formula; theory; remark; predicted band gap energy by the Tauc method [eV]
non-crystalline Ge–As–Sb–Te (15 at.% Ge, 16 at.% As, 17 at.% Sb and 52 at.% Te); ML-r2SCAN with HSE06's shift; "a learned potential made the glass; this method failed a lab check"; 0.60
amorphous Si45Al32Li23 oxynitride with 46% N; ML-r2SCAN with HSE06's shift; "a learned potential made the glass; this method failed a lab check"; 5.16
non-crystalline TaHfZrOx (Ta:Hf:Zr = 91:5:4); ML-r2SCAN with HSE06's shift; "a learned potential made the glass; this method failed a lab check"; 4.68
non-crystalline ZrGeLaOx (Zr:Ge:La = 76:18:6); ML-r2SCAN with HSE06's shift; "a learned potential made the glass; this method failed a lab check"; 5.17
non-crystalline TeNbOx (Te:Nb = 73:27); ML-r2SCAN with HSE06's shift; "a learned potential made the glass; this method failed a lab check"; 3.56
non-crystalline SiTiYBOx (Si:Ti:Y:B = 38:36:18:8); ML-r2SCAN with HSE06's shift; "a learned potential made the glass; this method failed a lab check"; 4.47
non-crystalline ZrLaSiOx (Zr:La:Si = 69:16:15); ML-r2SCAN with HSE06's shift; "a learned potential made the glass; this method failed a lab check"; 5.29
non-crystalline Ti–Se–S (20 at.% Ti, 34 at.% Se and 46 at.% S); ML-r2SCAN with HSE06's shift; "a learned potential made the glass; this method failed a lab check"; 1.51
non-crystalline Ge–Te–Se (45 at.% Ge, 31 at.% Te and 24 at.% Se); ML-r2SCAN with HSE06's shift; "a learned potential made the glass; this method failed a lab check"; 0.56
non-crystalline SiBaNbOx (Si:Ba:Nb = 40:31:29); ML-r2SCAN with HSE06's shift; "a learned potential made the glass; this method failed a lab check"; 4.73
amorphous Sb36As22Te42; ML-r2SCAN with HSE06's shift; "a learned potential made the glass; this method failed a lab check"; 0.54
amorphous Hf29Al28Ir23Sc20 oxynitride with 36% N; ML-r2SCAN with HSE06's shift; "a learned potential made the glass; this method failed a lab check"; 3.44
non-crystalline Si-W-O-N (cation ratio Si:W = 92:8, N/(N+O) = 0.43); ML-r2SCAN with HSE06's shift; "a learned potential made the glass; this method failed a lab check"; 3.97
amorphous Ta78Mg18Ti4 oxide; ML-r2SCAN with HSE06's shift; "a learned potential made the glass; this method failed a lab check"; 4.65
non-crystalline SiPZrOx (Si:P:Zr = 45:30:25); ML-r2SCAN with HSE06's shift; "a learned potential made the glass; this method failed a lab check"; 5.94
non-crystalline SiBZrOx (Si:B:Zr = 58:33:9); ML-r2SCAN with HSE06's shift; "a learned potential made the glass; this method failed a lab check"; 6.31
amorphous Si78La22 oxynitride with 53% N; ML-r2SCAN with HSE06's shift; "a learned potential made the glass; this method failed a lab check"; 4.62
non-crystalline TeAlOx (Te:Al = 87:13); ML-r2SCAN with HSE06's shift; "a learned potential made the glass; this method failed a lab check"; 3.63
amorphous Sb23S18Se59; ML-r2SCAN with HSE06's shift; "a learned potential made the glass; this method failed a lab check"; 1.34
non-crystalline Ag–Zr–Te (45 at.% Ag, 30 at.% Zr and 25 at.% Te); ML-r2SCAN with HSE06's shift; "a learned potential made the glass; this method failed a lab check"; 1.84
amorphous Ba62W20Ag13Ti5 oxide; ML-r2SCAN with HSE06's shift; "a learned potential made the glass; this method failed a lab check"; 4.00
non-crystalline HfAlLaSiOx (Hf:Al:La:Si = 82:10:6:2); ML-r2SCAN with HSE06's shift; "a learned potential made the glass; this method failed a lab check"; 5.57
non-crystalline W-Zn-O-N (cation ratio W:Zn = 92:8, N/(N+O) = 0.17); ML-r2SCAN with HSE06's shift; "a learned potential made the glass; this method failed a lab check"; 3.51
non-crystalline TaSiSrOx (Ta:Si:Sr = 50:34:16); ML-r2SCAN with HSE06's shift; "a learned potential made the glass; this method failed a lab check"; 4.99
amorphous Sc94Si6 oxide; ML-r2SCAN with HSE06's shift; "a learned potential made the glass; this method failed a lab check"; 5.44
non-crystalline Al–Sb–Te (16 at.% Al, 55 at.% Sb and 29 at.% Te); ML-r2SCAN with HSE06's shift; "a learned potential made the glass; this method failed a lab check"; 0.47
amorphous Sr44In37Mg11Al8 oxide; ML-r2SCAN with HSE06's shift; "a learned potential made the glass; this method failed a lab check"; 3.07
amorphous Si42Zr34Al19Mg5 oxynitride with 25% N; ML-r2SCAN with HSE06's shift; "a learned potential made the glass; this method failed a lab check"; 4.11
non-crystalline AlHfSiOx (Al:Hf:Si = 38:38:24); ML-r2SCAN with HSE06's shift; "a learned potential made the glass; this method failed a lab check"; 5.93
non-crystalline LaZnOx (La:Zn = 64:36); ML-r2SCAN with HSE06's shift; "a learned potential made the glass; this method failed a lab check"; 4.20
non-crystalline AlBaSiSnOx (Al:Ba:Si:Sn = 68:15:9:8); ML-r2SCAN with HSE06's shift; "a learned potential made the glass; this method failed a lab check"; 4.77
amorphous Bi66Ta22Hf12 oxide; ML-r2SCAN with HSE06's shift; "a learned potential made the glass; this method failed a lab check"; 3.58